Estimates, from a fitted model

For each compound: ML-estimated shear modulus [GPa]; ML-estimated Knoop hardness [GPa]; ML-estimated formation enthalpy [eV/atom]; ML-estimated bulk modulus K [GPa]
TlAlSiS4, 13.2 1.72 -1.00 23.0
RbBaEuF5, 19.1 2.27 -3.78 38.0
Ce2MgNi4PPd, 41.3 5.3 -0.68 105
tetragonal Mo5SiAl2 [I4/mcm], 118 12.1 -0.35 221
In1.9Fe0.1O3, 63 8.4 -1.87 179
orthorhombic La0.65Ca0.35MnO3 [Pnma], 78 10.0 -2.85 150
PtTaCr, 96 8.6 -0.39 252
Ba0.92Ni4Sb3.9Sn8.1, 40.4 4.32 -0.33 82
Cr2Sn, 53 3.95 0.04 112
Co0.8Fe0.2, 76 1.78 -0.04 174
Ni0.4Fe0.4Ir0.016Rh0.184, 75 2.22 -0.11 178
LiCo0.9Rh0.1O2, 84 7.8 -1.72 148
ZnCo2Ni, 63 2.23 -0.09 172
Fe0.37Ru0.63, 141 3.77 0.05 254
K4As7, 10.3 1.65 -0.43 19.1
LaAl0.06Ni4.94, 60 4.84 -0.27 134
NbCr2PO8, 79 13.0 -2.56 119
tetragonal NdCo0.95Ru0.05Ge3 [I4mm], 53 3.67 -0.59 102
Ti2S3, 51 5.2 -1.56 88
hexagonal Re0.92Ru0.08 [P63/mmc], 184 6.9 -0.07 368
TmMnFe3Ge2, 63 6.2 -0.37 126
Cs2SbF5, 8.9 0.97 -2.74 16.4
PCl5, 4.45 0.66 -0.75 7.5
Ce0.1La0.9, 14.3 0.474 -0.05 26.5